formula & space group & functional & remark & result \\
\hline
Sc2BiSb & I41 & ML-r²SCAN+rVV10 & - & intraband plasma frequency 2.2 eV \\
CaMgH28C8N4F10 & P-1 & ML-r²SCAN and r²SCAN+rVV10 & - & static ε$_{r}$ 4.4 \\
SrRu in contact with a-SiO$_{2}$ & - & ML-DFT-r2SCAN & a learned potential made the glass & unrelaxed work of adhesion 2.1 J/m^2 \\
amorphous Ti$_{0.91}$Na$_{0.09}$O$_{1.865}$ & - & ML-r²SCAN+rVV10 & a learned potential made the glass & formation energy -3.3 eV per atom \\